Machine-learned estimates follow: all values approximate what the named method would give, and none is a calculation or measurement. Some random noise has been added.

Surrogate HSE06 hybrid DFT predicts the complex binding energy (energy released on pairing) for neutral defects for Te(Si)-S(Si) in diamond cubic silicon (Fd-3m) to be 2.00 eV.
System: the S_i–Ta_i pair in Ge; functional: surrogate HSE06 hybrid DFT; binding energy of the complex (energy released on pairing) for neutral defects: 1.28 eV.
The entry for a vacancy with one P and three Al on neighbouring lattice sites in diamond cubic Si (Fd-3m) records the surrogate HSE06 hybrid DFT total binding energy (energy released on assembling the neutral cluster from isolated neutral defects) as 5.01 eV.
We consider a pair made of a nitrogen-for-germanium substitution and an arsenic-for-silicon substitution in zinc-blende Si$_{0.5}$Ge$_{0.5}$ (compositionally ordered alloy), for which the surrogate HSE06 hybrid DFT binding energy of the complex (energy cost of separating the pair) for neutral defects is 2.03 eV.
Next is an interstitial Ta atom held at a vacant site bordered by three As in substitutional positions in diamond-cubic Ge (Fd-3m, cubic) (remark: all defects neutral), where surrogate HSE06 hybrid DFT puts the interstitial trapping energy at 2.2 eV.
For the sequential binding energy (energy with which the preformed neutral cluster holds one further neutral interstitial) of the Pd interstitial trapped by the dopant-decorated vacancy In4V in Si-I, surrogate HSE06 hybrid DFT yields 1.52 eV.
The predicted E_bind (isolated defects minus complex) for neutral defects for a bismuth dopant on a silicon site adjacent to interstitial silver (Bi_Si–Agᵢ) in zinc-blende Si₀.₅Ge₀.₅ (alloy in an ordered configuration), using surrogate HSE06 hybrid DFT, is about 0.5 eV.
